Surrogate-model predictions for known or invented materials.

Calculations on C6H3TlN2O6 (space group P-1) with ML-r2SCAN + SOC yield a conduction-band spin splitting of 0.0 meV.
Calculations on Li2HfTeO6 (space group Pnn2) with ML-r2SCAN shifted to the HSE06 gap yield a nc(589 nm) of 1.90.
Calculations on niobium vanadium nitride (Nb4VN6) (space group P6322) with ML-r²SCAN yield an absolute spin polarisation at the Fermi level of 62.4 %.
With ML-r2SCAN+rVV10, we obtain for a-Al0.53Si0.47O1.39N0.23 (remark: a learned potential made the glass) an average bond length of 1.740 Å.
With ML-r2SCAN+rVV10, we obtain for Sc2SeS2 (space group I41md) an elastic modulus c33 of 99 GPa.
Calculations on a neutral Hf-site vacancy (VHf) in hafnium nickel antimonide (Hf5NiSb3) (space group P63/mcm) (Hf-rich limit) with ML-r²SCAN yield an unrelaxed formation energy E_f of 1.54 eV.
With ML-r²SCAN, we obtain for AlO(OH) (aluminum oxide hydroxide) (space group Pm) a vibrational free energy at 1000 K of -14 meV atom⁻¹.
Calculations on K2V3Cr6B3W2O24 (space group R3m) with ML-r²SCAN yield a universal anisotropy of 0.46.
Calculations on ordered AgTe0.5S1.5 (space group P21/c) with ML-r²SCAN yield a vibrational energy at 0 K of 27.4 meV atom⁻¹.
Calculations on La18Sc3Al4Co6Pd12 (space group P4/mmm) with ML-r²SCAN yield an energy of the lowest plasmon mode of 11.5 eV.
Calculations on Zn2Hg(HPO4)2(H2PO4)2 (space group P21/c) with ML-HSE yield a predicted minimum direct band gap of 5.09 eV.
With ML-r2SCAN+rVV10, we obtain for BeHg3Te2Se2 (space group P-43m) a modulus of hydrostatic compression of 51 GPa.
Calculations on aluminum zinc zirconium oxide (Al2ZnZrO6) (space group P21) with ML-r2SCAN shifted to the HSE06 gap yield a Δn at 589 nm of 0.043.
Calculations on RbAuF4 (space group C2/c) with ML-HSE yield an optical refractive index of 1.501.
Calculations on Sc4P2TeS (space group P2/m) with ML-r2SCAN+rVV10 yield an imaginary part of the interband dielectric function at 2 eV of 7.0.
Calculations on Sc6CsO12 (space group I4mm) with ML-r²SCAN yield a largest phonon band gap of 84 cm-1.
Calculations on Ca5Y5Ni8 intermetallic (space group Cmcm) with ML-r²SCAN yield a ρ·λ of 28.0 ×10⁻¹⁶ Ω m².
Calculations on ordered BaAl0.25Ga0.75Te0.75S2.25 (space group Pna21) (at 300 kelvin) with ML-r²SCAN yield a median mean free path of heat-carrying phonons of 24.3 nm.
With ML-r²SCAN, we obtain for Rh2Pd3 intermetallic (space group I4/mmm) a density of states at the Fermi energy of 1.30 per eV per atom.
Calculations on Zr8Nb2Te3Se3 (space group C2/c) with ML-r2SCAN+rVV10 yield a bare intraband plasma frequency ħω_p of 2.16 eV.
Calculations on CoZn2In intermetallic (space group P42/mnm) with ML-r²SCAN yield a maximum local magnetic moment of 1.04 μ_B.
With ML-r²SCAN, we obtain for strontium hafnium oxide (Sr2Hf7O16) (space group R-3) (at 300 kelvin) a lattice heat conductivity of 5.9 W m-1 K-1.
With ML-r²SCAN, we obtain for SrZrSi2O7 (space group C2) an intensity of the strongest IR band of 2239 km/mol.
With ML-r2SCAN+rVV10, we obtain for hexagonal aluminum nitride (10-10) on top of orthorhombic Bi2TeO5(100) an interface dipole potential step ΔV of 0.84 eV.
Calculations on Mg3PdAl3 intermetallic (space group C2/m) with ML-r²SCAN yield a Debye temperature TD of 381 K.
With ML-r2SCAN+U, we obtain for tin titanium oxide (SnTi6O12) (space group R-3) an electrical resistivity times electron mean free path (ρ·λ) for transport along the best axis of 86 ×10⁻¹⁶ Ω m².
With ML-r2SCAN+U, we obtain for an orthorhombic perovskite neodymium scandium oxide(100) slab a direction-averaged surface stress (tensile positive) of 0.72 N/m.
With ML-r²SCAN, we obtain for cesium sodium bismuth fluoride (Cs2NaBiF6) (space group Fm-3m) (at 300 kelvin) a heat-capacity-weighted anharmonic linewidth-to-frequency ratio in percent of 7.90.
With ML-r2SCAN shifted to the HSE06 gap, we obtain for AlSnAsO6 (space group P-31c) an optical anisotropy Δn in the long-wavelength limit of 0.0265.
Calculations on C12H10CrO6 (space group P21) with ML-r2SCAN+rVV10 yield a predicted band gap with SOC of 2.70 eV.
With ML-r²SCAN, we obtain for Pd4Mg8In (space group Pmm2) a localised surface plasmon Q factor (−ε1/ε2) for 633 nm light of 1.26.
With ML-r2SCAN+rVV10, we obtain for tetragonal niobium tetratelluride (110) on top of tetragonal potassium tetrachloroplatinate (001) an interface dipole potential step ΔV of 1.18 eV.